# Properties predicted by machine learning for known or invented materials

With ML-r2SCAN, we obtain for Ga$_3$Ge$_7$S$_9$(101) in Pm an IP of 5.27 eV.